bilayer of CuC2Se2O6F6 by ML-r2SCAN+rVV10 (remark: this method failed a lab check) -> ideal work of separation 0.20 J m⁻²
bilayer ZrTeSe by ML-r2SCAN+rVV10 (remark: this method failed a lab check) -> ideal work of separation 0.29 J m⁻²
bilayer Ta2CoS6 by ML-r2SCAN+rVV10 (remark: this method failed a lab check) -> ideal work of separation 0.35 J m⁻²
bilayer of MnS2 by ML-r2SCAN+rVV10 (remark: this method failed a lab check) -> ideal work of separation 0.30 J m⁻²
bilayer of SnMn2Te3 by ML-r2SCAN+rVV10 (remark: this method failed a lab check) -> ideal work of separation 0.39 J m⁻²
bilayer YOTe2 by ML-r2SCAN+rVV10 (remark: this method failed a lab check) -> ideal work of separation 0.38 J m⁻²
bilayer MnSO3(H2O) by ML-r2SCAN+rVV10 (remark: this method failed a lab check) -> ideal work of separation 0.40 J m⁻²
bilayer of SbI3 by ML-r2SCAN+rVV10 (remark: this method failed a lab check) -> ideal work of separation 0.19 J m⁻²
bilayer of CaSe3 by ML-r2SCAN+rVV10 (remark: this method failed a lab check) -> ideal work of separation 0.33 J m⁻²
bilayer NiCl2(H2O)2 by ML-r2SCAN+rVV10 (remark: this method failed a lab check) -> ideal work of separation 0.46 J m⁻²
bilayer of YPS3 by ML-r2SCAN+rVV10 (remark: this method failed a lab check) -> ideal work of separation 0.23 J m⁻²
bilayer ZnIn2Se4 (group 160) by ML-r2SCAN+rVV10 (remark: this method failed a lab check) -> ideal work of separation 0.34 J m⁻²
bilayer of BiTe4I by ML-r2SCAN+rVV10 (remark: this method failed a lab check) -> ideal work of separation 0.28 J m⁻²
bilayer of BiSe2 by ML-r2SCAN+rVV10 (remark: this method failed a lab check) -> ideal work of separation 0.34 J m⁻²
bilayer LiGaTe2O6 by ML-r2SCAN+rVV10 (remark: this method failed a lab check) -> ideal work of separation 0.45 J m⁻²
bilayer of MnC2N2P2 by ML-r2SCAN+rVV10 (remark: this method failed a lab check) -> ideal work of separation 0.26 J m⁻²